Ga2AuLiS4 (I-4)
functional: ML-r2SCAN
energy separation ΔE to the next valence band: 0.11 eV

κ-disodium disilicate
functional: ML-r2SCAN
energy separation ΔE to the next valence band: 0.00 eV

Al2Li3Rb3Se3O3 (R-3)
functional: ML-r2SCAN
energy separation ΔE to the next valence band: 0.01 eV

C28H18S6 (P-1)
functional: ML-r²SCAN+rVV10
energy separation ΔE to the next valence band: 0.62 eV

C6H12Mg2O12S2 (P-1)
functional: ML-r²SCAN+rVV10
energy separation ΔE to the next valence band: 0.04 eV

PoAs3W12I28 (P-42m)
functional: ML-r²SCAN+rVV10
energy separation ΔE to the next valence band: 0.01 eV

C32H26N2O2Au4 (P-1)
functional: ML-r²SCAN+rVV10
energy separation ΔE to the next valence band: 0.13 eV

HfIn3F7 (Cm)
functional: ML-r2SCAN
energy separation ΔE to the next valence band: 0.63 eV

CH6N2O3 (Pbcn)
functional: ML-r²SCAN+rVV10
energy separation ΔE to the next valence band: 0.00 eV

Al2GeTe (I-42d)
functional: ML-r²SCAN+rVV10
energy separation ΔE to the next valence band: 0.00 eV

Li3H3S2O8F2 (P-1)
functional: ML-r2SCAN
energy separation ΔE to the next valence band: 0.01 eV

Sn4Hf4Sr4Se15S5 (P-1)
functional: ML-r²SCAN+rVV10
energy separation ΔE to the next valence band: 0.03 eV